{"formula": "Cs₂Cu(SeO₄)₂·4H₂O", "sg": "P2₁/c", "xc": "ML-DFT-r2SCAN", "shear modulus [GPa]": 9.5}
{"formula": "Ba2AuZn4Ga3", "sg": "P-4m2", "xc": "ML-DFT-r2SCAN", "plasma frequency [eV]": 4.29}
{"formula": "amorphous Hf81Al11Zr8 oxide", "xc": "ML-r²SCAN+rVV10", "remark": "a learned potential made the glass", "formation energy [eV/atom]": -3.68}
{"formula": "CeNd₃CrFe₃C₆", "sg": "C2/m", "xc": "ML-DFT-r2SCAN", "formation energy [eV/atom]": -0.21}